Within ML-r²SCAN, the (110) surface of CdReO4Cl (C2/m) is found to have an ionization energy of 8.33 eV.

PdCu₃Sb₂ (P-4m2) was studied in ML-r²SCAN, where its shear modulus equals 24.4 GPa.

A neutral missing Ca atom (v_Ca) in ilmenite-type calcium stannate (calcium-rich environment) was studied in ML-r²SCAN, where its formation energy equals 10.66 eV.

Th₇Cd₂As₅ (Cmmm) was studied in ML-r²SCAN, where its formation energy equals -1.12 eV/atom.